| compound | symmetry | method | remark | predicted electronic band gap [eV] |
|---|---|---|---|---|
| Si2Te5Os3S11 | No. 15 | ML-HSE06 | - | 1.3 |
| Sr(AuO)2F8·H2O | No. 43 | ML-GW (G0W0@r2SCAN) | - | 5.6 |
| K2AgCS2 | P-6m2 | ML-HSE06 | - | 0.0 |
| AlAsS4 | No. 82 | ML-HSE06+D3 | - | 2.9 |
| copper magnesium chromium selenide CuMgCr4Se8 | No. 160 | ML-HSE06 | - | 0.0 |
| NbCuMoAsO6 | No. 15 | ML-HSE06 | - | 1.4 |
| sodium hafnium oxide NaHf3O9 | No. 2 | ML-HSE06 | - | 3.1 |
| calcium cadmium iodide CaCdI4 | No. 166 | ML-HSE06 | - | 3.4 |
| Cu(N2)(AsF6) | No. 19 | ML-HSE06 | - | 4.8 |
| C14H17IO3 | P-1 | ML-HSE06 | - | 4.3 |
| Li10Ta8PdPbO30 | Pmn21 | ML-HSEsol | - | 2.1 |
| Tb6SbAs2P3 | No. 12 | ML-HSE06 | 4f levels left out | 0.0 |
| Cu2MgO3 | Pmmn | ML-HSE06 | - | 3.4 |
| strontium vanadium oxide SrV2O4 | No. 25 | an ML model of an optimally tuned hybrid with spin-orbit coupling | - | 2.5 |
| TiSn2S6 | C2/m | ML-HSE06 | - | 1.3 |
| Fr2Mn(SO4)2·2H2O | No. 2 | ML-HSE06 | - | 5.6 |
| Sc6CO2N2 | No. 12 | ML-HSE06 | - | 0.0 |
| manganese chromium carbide Mn3CrC3 | No. 194 | ML-HSE06 | - | 0.0 |
| InSbCl6 | No. 143 | ML-HSE06 | - | 3.6 |
| gallium cobalt oxide GaCoO3 | No. 36 | ML-HSE06 | - | 3.8 |
| AgYO | C2/m | ML-HSE06 | - | 0.0 |
| copper zinc fluoride CuZnF7 | No. 2 | ML-HSE06 | - | 1.8 |
| thallium barium titanium sulfide Tl2BaTiS4 | No. 64 | ML-HSE06 | - | 2.7 |
| manganese iridium oxide Mn2IrO6 | No. 58 | ML-HSE06 | - | 0.6 |